Within ML-HSE06 with spin–orbit coupling, Al0.625Ga0.375Sb/InAs0.875Sb0.125 on GaSb(001) (remark: this method failed a lab check) is found to have a conduction-band offset (InAs0.875Sb0.125 minus Al0.625Ga0.375Sb) of -1.37 eV.